| Compound | Space group | Case | Theory | Remark | Result |
|---|---|---|---|---|---|
| La7In4Ni4Ag2Te2 | No. 8 | - | ML-r²SCAN+rVV10 | - | enthalpy of formation -0.72 eV per atom |
| Sr7Ni4RuO17 | Pmm2 | (001) surface | ML-r2SCAN meta-GGA | - | vacuum work function 3.58 eV |
| NdHg(110) contact to Ca2Sn(001) | - | - | ML-r²SCAN+rVV10 with HSE06 band edges | this method failed a lab check; 4f levels left out | Ec − EF at the interface 0.37 eV |
| Sr2Bi2O7 | No. 74 | point defect Li_Sr | ML-r²SCAN with HSE06 band edges | further charges may be stable | transition level ε(1+/0) measured from the VBM 0.73 eV |
| As8O9 | P2/c | (11-1) surface | ML-r²SCAN+rVV10 | - | surface formation energy 0.20 J/m² |
| Cu9Be4AuSi4B2S20 | I-4 | - | ML-r2SCAN meta-GGA | - | effective hole mass 2.02 m_0 |
| ScRe2/CdSe(0001) stack | - | - | ML-r2SCAN meta-GGA | - | interfacial energy σ -0.22 J/m² |
| Sr2SnO4 | No. 55 | - | ML-HSE06+D3 | - | estimated band gap Eg 4.12 eV |